Approximate values: calculated results with some random noise added.

In the approximate r2SCAN+rVV10 with HSE06 band edges description of I-42m Cu2CdSiTe4(001) on Fm-3m GeTe(100), the band offset CBM(Cu2CdSiTe4) − CBM(GeTe) is 0.29 eV.
The approximate r2SCAN+rVV10 with HSE06 band edges prediction for the band offset CBM(LaRhO3) − CBM(La2O3) of a LaRhO3 (001) [Pnma]/La2O3 (110) [Ia-3] stack is -1.4 eV.
Checked the approximate r2SCAN+rVV10 with HSE06 band edges band offset CBM(ZnIn2Se4) − CBM(Sr3As4) for a ZnIn2Se4 (100) [I-4]/Sr3As4 (110) [Fdd2] stack and got about -0.4 eV.
With the approximate r2SCAN+rVV10 with HSE06 band edges functional, the band offset CBM(Sr2NI) − CBM(Ba4As2O) for a Sr2NI (10-14) [R-3m]/Ba4As2O (101) [I4/mmm] stack works out to about 0.6 eV.
The approximate r2SCAN+rVV10 with HSE06 band edges prediction for the band offset CBM(LiTaO3) − CBM(La2Hf2O7) of a LiTaO3 (11-20) [R3c]/La2Hf2O7 (110) [Fd-3m] stack is -1.77 eV.
We report the approximate r2SCAN+rVV10 with HSE06 band edges band offset CBM(GeO2) − CBM(YAlO3) for a GeO2 (10-11) [P3_121]/YAlO3 (100) [Pnma] stack as -1.3 eV.
The approximate r2SCAN+rVV10 with HSE06 band edges prediction for the band offset CBM(ZnS) − CBM(Cu2MgSiS4) of a ZnS (10-10) [P6_3mc] [4H polytype]/Cu2MgSiS4 (010) [Pmn2_1] stack is about -0.04 eV.
Within the approximate r2SCAN+rVV10 with HSE06 band edges approximation, the band offset CBM(AgScSe2) − CBM(LiO) for an AgScSe2 (10-12) [P-3m1]/LiO (10-10) [P6_3/mmc] stack takes the value -1.81 eV.
What does approximate r2SCAN+rVV10 with HSE06 band edges give for the band offset CBM(CaPdF6) − CBM(ScAl3C3) of a CaPdF6 (01-12) [R-3]/ScAl3C3 (0001) [P6_3/mmc] stack? 0.42 eV.
The approximate r2SCAN+rVV10 with HSE06 band edges data give the band offset CBM(Ca3Ti2O7) − CBM(La2Si2O7) for Cmc21 Ca3Ti2O7(100) on P21/c La2Si2O7(011) as about -2.47 eV.
